Every entry in this file is a machine-learned estimate of what the listed functional would return, not a calculated or measured result. Some random noise has been added.

ML-predicted HSE06 predicts the defect binding energy (pair and separate parts all uncharged, positive means bound) for a single Hf atom replacing Zr next to Ta at an interstitial site in monoclinic ZrO2 to be 1.0 eV.
The neutral-pair binding energy (positive when the pair is more stable than its separate neutral parts) that ML-predicted HSE06 assigns to the 1NN complex of Cr on the Zn sublattice with F on the Se sublattice in ZnSe is 0.9 eV.
Checked the ML-predicted HSE06 binding energy (separated minus paired, all defects neutral) for the nearest-neighbour pair of one Li atom in an interstitial position and substitutional In on the Al site in zinc-blende AlAs and got about 0.75 eV.
Question: For the 1NN complex of a vacant Mo site with the Li-on-Mo substitution in monolayer MoS2, what is the pair stabilization energy (energy saved by combining two neutral defects into a neutral complex) in ML-predicted HSE06? Answer: about 0.4 eV.
For a pair of adjacent defects in hafnon, HfSiO4 comprising an extra Cu atom between lattice sites and the Ti-on-Si substitution, the binding energy (drop in energy from two distant neutral defects to one neutral pair) at the ML-predicted HSE06 level of theory is 1.2 eV.
Applied to the first-neighbour pair formed by an empty Hf lattice site and Co occupying one Hf site in polar orthorhombic HfO2, ML-predicted HSE06 gives the neutral-pair binding energy (positive when the pair is more stable than its separate neutral parts) as 0.3 eV.
For the neutral complex binding energy of Co on the Al sublattice and the O-on-N substitution on neighbouring sites in AlN, ML-predicted HSE06 yields 1.6 eV.
The ML-predicted HSE06 number for the defect binding energy (pair and separate parts all uncharged, positive means bound) of one S atom in an interstitial position next to the S interstitial in fluorite CaF2 is about 3.19 eV.
The ML-predicted HSE06 functional places the pair binding energy (neutral charge states, negative if unbound) for one Ta atom in an interstitial position directly beside a single Ti interstitial in bulk 2H-MoS2 at about 0.90 eV.
When one Se atom in place of a host O atom in the first coordination shell of Ni at a site normally held by Ge in rutile GeO2 is treated with ML-predicted HSE06, the pair stabilization energy (energy saved by combining two neutral defects into a neutral complex) is 1.43 eV.
If you need the binding energy (drop in energy from two distant neutral defects to one neutral pair) for the nearest-neighbour pair of an extra Al atom on the monolayer and the H-on-S substitution in monolayer MoS2, ML-predicted HSE06 gives 1.7 eV.
According to ML-predicted HSE06, the association energy (energy released on pairing, with all species neutral) for tetragonal SrTiO3 with interstitial Nb sitting right next to a single Al interstitial equals 1.1 eV.
Note that the ML-predicted HSE06 binding energy (cost of moving the two defects far apart, all species neutral) for the first-neighbour pair formed by one Ti atom in place of a host Sn atom and the Br_O substitutional defect in litharge-type SnO is 1.1 eV.
According to ML-predicted HSE06, the pairwise binding energy for a single N interstitial with an interstitial Cl atom as its nearest neighbour in MgO (Fm-3m) (remark: all defects neutral) equals 2.1 eV.
In this work, the pairwise binding energy for a defect pair in monolayer MoSe2 with the C_Se substitutional defect next to Y on the Mo sublattice (remark: all defects neutral) at the ML-predicted HSE06 level is 1.0 eV.
Estimated defect binding energy (pair and separate parts all uncharged, positive means bound) for the first-neighbour pair formed by the Na interstitial and the Mo-on-Hf substitution in polar orthorhombic HfO2 (ML-predicted HSE06): 4.1 eV.
What does ML-predicted HSE06 give for the neutral-pair binding energy of the 1NN complex of substitutional As on the Ga site with a single N atom replacing O in Ga2O3? 3.27 eV.
Question: For one Li atom in an interstitial position and an extra Pd atom between lattice sites on neighbouring sites in 4H-SiC (remark: all defects neutral), what is the pairwise binding energy in ML-predicted HSE06? Answer: about 2.0 eV.
